Task: estimate the ML-BEEF-vdW, on RPBE's structures result for Cu16Ni3Ir3 (031) in Imma.
Answer: BEEF-vdW nitrogen adsorption energy E_ads 0.17 eV

Q: What does ML-DD-RSH-CAM give for the P_S defect in AgCdInS3 in Cm (remark: further charges may be stable)?
A: The ε(0/-) − Ev is 0.87 eV.

Q: What does ML-r2SCAN+rVV10 with HSE06 band edges give for TiNiSn(100) (F-43m)/HgSe(10-10) (P63mc)?
A: The barrier height for holes going from TiNiSn to HgSe is 0.19 eV.

Q: What does ML-r2SCAN+rVV10 give for CuZn(110) deposited on SrF2(111) (remark: this method failed a lab check)?
A: The work of separation is 0.40 J m-2.

Task: estimate the ML-DFT-HSE06 result for the N_Te defect in CaMgTe2 in P3m1 (remark: further charges may be stable).
Answer: ε(+/0) − Ev 0.32 eV

Task: estimate the ML-DFT-r2SCAN result for HfZr2Sc3Ge3N3 in P-31m.
Answer: compression modulus 143 GPa

Task: estimate the ML-DFT-HSE06 result for Cs3Rb2CeF9 in P-3m1.
Answer: optical dielectric constant 2.08

Q: What does ML-HSE06 + SOC give for In0.8125Al0.1875As0.75P0.25/In0.25Al0.75As on In0.125Ga0.875As(001) (remark: this method failed a lab check)?
A: The barrier height for electrons going from In0.8125Al0.1875As0.75P0.25 to In0.25Al0.75As is 0.54 eV.